Estimates from a network trained on simulations for materials that may not exist (not simulated directly).

When melt-quenched amorphous CoFeTi (atomic ratio Co:Fe:Ti = 64:20:16) is calculated with ML-r²SCAN (remark: a learned potential made the glass), the mean bond length is 2.58 Å.

We ran ML-r2SCAN+rVV10 on amorphous B67La21Co7Ti5 oxide (remark: a learned potential made the glass) and found that its mean bond length is 1.90 Å.

We ran ML-r2SCAN+rVV10 on glassy TaLaSi (atomic ratio Ta:La:Si = 11:5:84) (remark: a learned potential made the glass) and found that its mean bond length is 2.57 Å.

When glassy WGeTeSe (atomic ratio W:Ge:Te:Se = 11:46:15:28) is calculated with ML-r2SCAN+rVV10 (remark: a learned potential made the glass), the mean bond length is 2.54 Å.

We ran ML-r2SCAN+rVV10 on glassy SiC:H (31 at.% Si, 56 at.% C and 13 at.% H, density 2.384 g/cm³) (remark: a learned potential made the glass) and found that its mean bond length is 1.81 Å.

When glassy Mg37.6Zr8.3O54.1 is calculated with ML-r2SCAN+rVV10 (remark: a learned potential made the glass), the mean bond length is 2.05 Å.

When glassy B19.4Si12.8Ti4.4O63.4 is calculated with ML-r2SCAN+rVV10 (remark: a learned potential made the glass), the mean bond length is 1.54 Å.

When amorphous B55Si45 oxynitride with 23% N is calculated with ML-r2SCAN+rVV10 (remark: a learned potential made the glass), the mean bond length is 1.53 Å.

We ran ML-r2SCAN+rVV10 on amorphous Sr76Mg15B9 oxide (remark: a learned potential made the glass) and found that its mean bond length is 2.43 Å.

We ran ML-r2SCAN+rVV10 on amorphous C62H29Si9 at 1.977 g/cm³ (remark: a learned potential made the glass) and found that its mean bond length is 1.59 Å.

When amorphous Si93Ni7 oxynitride with 32% N is calculated with ML-r2SCAN+rVV10 (remark: a learned potential made the glass), the mean bond length is 1.69 Å.

We ran ML-r2SCAN+rVV10 on glassy Si12.8Y12.8Hf9.9O64.5 (remark: a learned potential made the glass) and found that its mean bond length is 2.07 Å.

When melt-quenched amorphous TaAg (atomic ratio Ta:Ag = 87:13) is calculated with ML-r2SCAN+rVV10 (remark: a learned potential made the glass), the mean bond length is 2.96 Å.

We ran ML-r2SCAN+rVV10 on glassy AgGeTe (atomic ratio Ag:Ge:Te = 24:42:34) (remark: a learned potential made the glass) and found that its mean bond length is 2.73 Å.

We ran ML-r2SCAN+rVV10 on amorphous Sr56La32Hf12 oxide (remark: a learned potential made the glass) and found that its mean bond length is 2.45 Å.

When glassy Nb20.9Pb6.9Ba6.5O65.7 is calculated with ML-r2SCAN+rVV10 (remark: a learned potential made the glass), the mean bond length is 2.28 Å.